At the ML-r2SCAN+rVV10 level, GaMo3N5 (010) in Pna21, No. 33 shows a surface energy of 1.98 J/m².